Surrogate-model predictions

monoclinic HfO2 [P21/c], Al on Hf's site next to interstitial Cu
functional: ML-predicted HSE06
remark: shallow levels aren't counted
transition level above valence band (0/-2): 5.15 eV